ML-r²SCAN predicts that Au3AlSn2 (space group I4/mmm) has a reflectance (450 nm) of 83 %. ML-r²SCAN predicts that intermetallic La2NiIn (space group P4/mmm, no. 123) has a spin polarisation of current of 1 %. ML-r²SCAN+U predicts that MnFe3O4 (space group P-1) has a lead of parallel spins over the best other order of -61 meV per magnetic atom. ML-r²SCAN predicts that tungsten ruthenium silicide (WRu6Si) (space group P-6m2, no. 187) has a states at Fermi level of 0.9 per eV per atom.